# Machine-learning estimates

[ML-r2SCAN+rVV10] orthorhombic SrLuCuS3 (No. 63), (131) facet: ionization potential = 4.29 eV
[ML-DFT-r2SCAN] Si11Zr7N24 (Amm2), (110) surface: ionization potential = 5.40 eV
[ML-DFT-r2SCAN] Ra2CaMg2As2F4 (I4/mmm), (105) surface: ionization potential = 3.27 eV
[ML-DFT-r2SCAN] Mg4ZnSe5 (C2/m), (101) surface: ionization potential = 5.46 eV